Output of a DFT surrogate for real and hypothetical materials (not simulated directly)

We ran ML-DFT-r2SCAN on orthorhombic Th2RhCu2 (Cmcm) and found that its ΔEf is -0.43 eV per atom. When tetragonal NaTh2BiPd2Pt (P4/mbm) is calculated with ML-DFT-r2SCAN, the ΔEf is -0.84 eV per atom.